rhombohedral BaTiO3(11-20) on a ZnP2(001) substrate by ML-r2SCAN+rVV10 with HSE06 band edges -> valence-band offset (film minus the substrate) -2.66 eV
MnCr2N3 (Cmmm), (0 0 1) face by ML-r²SCAN -> work function 4.10 eV
Ca6NiRu2O12 (C2/m) by ML-r2SCAN+U and PBEsol+U -> total (electronic + ionic) dielectric constant 23.9
Sc3Ni2RuGa3 (P-62m) by ML-r²SCAN -> bulk modulus B 124 GPa
CuC8H16S4I (I4) by ML-r2SCAN+rVV10 -> predicted band gap 2.67 eV
Na2Se (Fm-3m), Yb on the Na site, under the most favorable growth conditions for the defect by ML-r2SCAN+rVV10 with HSE06 band edges (remark: further charges may be stable) -> defect formation enthalpy with the Fermi energy at midgap -0.38 eV
Th2HfTaON5 (P-1) by ML-HSE -> predicted band gap 2.20 eV
GdAgO2 (R-3m), (0001) surface by ML-r²SCAN -> surface energy γ 1.10 J m⁻²
MnPt(110)/LaOCl(001) by ML-r2SCAN+rVV10 with HSE06 band edges (remark: this method failed a lab check) -> electron injection barrier 1.81 eV
Rb2S3(100) on a MoSe2(0001) substrate by ML-r2SCAN+rVV10 with HSE06 band edges -> valence-band offset (film minus the substrate) -0.05 eV
Fe3Rh (Immm), (0 1 3) face by ML-r²SCAN -> work function 4.19 eV
CsKBe2Cl6 (C2/c) by ML-HSE -> predicted band gap 7.08 eV
MgAl2O4 (P21/c), Al on Mg's site by ML-r2SCAN with HSE06 band edges (remark: further charges may be stable) -> (0/1-) level relative to the valence band maximum 6.04 eV
Ta3AlC2(0001) on InP(110) by ML-r2SCAN+rVV10 (remark: this method failed a lab check) -> interfacial work of separation 2.98 J m⁻²
CaTiO3(010) on a HfSiO4(110) substrate by ML-r2SCAN+rVV10 with HSE06 band edges -> valence-band offset (film minus the substrate) 0.92 eV
VP on GaN(000-1) by ML-r2SCAN with HSE06 band edges (remark: this method failed a lab check) -> electron injection barrier 0.23 eV